| formula | space group | case | functional | remark | formation energy (EF = Eg/2) [eV] |
|---|---|---|---|---|---|
| Al4As3P | P-43m | Al vacancy, in the growth that favours it most | ML-r2SCAN with HSE06 band edges | further charges may be stable | 3.41 |
| Mn8TeSe7 | F-43m | N on Se's site, in the growth that favours it most | ML-r2SCAN with HSE06 band edges | further charges may be stable | 1.65 |
| Ca5Mg5Ni2O12 | C2/m | Ni on Mg's site, in the growth that favours it most | ML-r2SCAN with HSE06 band edges | further charges may be stable | 0.11 |
| Pd3P2S8 (palladium thiophosphate) | P-3m1 | S-site Br, in the growth that favours it most | ML-r2SCAN+rVV10 with HSE06 band edges | further charges may be stable | 1.12 |
| CaY4Si3O13 | P6_3 | Ca-site Gd, in the growth that favours it most | ML-r2SCAN with HSE06 band edges | further charges may be stable | -1.30 |
| Na2HfS3 | Fddd | P on S's site, in the growth that favours it most | ML-r2SCAN with HSE06 band edges | further charges may be stable | 1.30 |
| Bi2O2S (bismuth oxysulfide) | P-3m1 | missing Bi atom, in the growth that favours it most | ML-r2SCAN with HSE06 band edges | further charges may be stable | 1.68 |
| Zr3SnAu2Se9 | C222_1 | H interstitial, in the growth that favours it most | ML-r2SCAN+rVV10 with HSE06 band edges | further charges may be stable | 1.14 |
| MgBe4Te5 | R3m | missing Mg atom, in the growth that favours it most | ML-r2SCAN+rVV10 with HSE06 band edges | further charges may be stable | 0.07 |
| Bi2Te3O12 | P2_1/c | missing Te atom, in the growth that favours it most | ML-r2SCAN with HSE06 band edges | further charges may be stable | 6.87 |
| CuMg2GaSe4 | I-42m | H interstitial, in the growth that favours it most | ML-r2SCAN with HSE06 band edges | further charges may be stable | 1.74 |
| Ba3Sb2 (tribarium diantimonide) | P-3m1 | H interstitial, in the growth that favours it most | ML-r2SCAN+rVV10 with HSE06 band edges | further charges may be stable | 0.91 |
| Mg2TiO4 (magnesium orthotitanate) | P1 | O-site I, in the growth that favours it most | ML-r2SCAN with HSE06 band edges | further charges may be stable | 1.28 |
| Ta9VO25 | I-4 | Ta-site Al, in the growth that favours it most | ML-r2SCAN with HSE06 band edges | further charges may be stable | 1.49 |
| SrSbS | P2_1/c | missing S atom, in the growth that favours it most | ML-r2SCAN with HSE06 band edges | further charges may be stable | 1.49 |
| TmAgS2 | P2_12_12_1 | Tm antisite on the Ag site, in the growth that favours it most | ML-r2SCAN with HSE06 band edges | further charges may be stable | 2.24 |